Properties predicted by machine learning:

| formula | space group | system | theory | result |
|---|---|---|---|---|
| Na₃Ga₈Sb₂As₇ | Pbcm | - | ML-r2SCAN+rVV10 | mean lattice thermal conductivity with one isotope of each element at 300 K by the Boltzmann equation in r2SCAN 2.08 W/(m K) |
| Sc7AlIn2Cu2S16 | P-1 | at 300 K | ML-DFT (r2SCAN) | isotopically pure lattice thermal conductivity 1.91 W/(m K) |